# Learned estimates of DFT results for materials that may not exist

ML-r2SCAN run on Bi3Ti/amorphous HfO2 stack (remark: a learned potential made the glass; this method failed a lab check) finished: EWF = 4.0 eV
ML-r2SCAN run on largely disordered NbTl/amorphous HfO2 stack, interfacial oxygen 7 nm⁻² (remark: a learned potential made the glass; this method failed a lab check) finished: EWF = 4.5 eV
ML-r2SCAN run on Sr3Ir/amorphous ZrO2 stack (remark: a learned potential made the glass; this method failed a lab check) finished: EWF = 3.5 eV
ML-r2SCAN run on largely disordered Si3Pt/amorphous ZrO2 stack, interfacial oxygen 4.5 nm⁻² (remark: a learned potential made the glass; this method failed a lab check) finished: EWF = 3.8 eV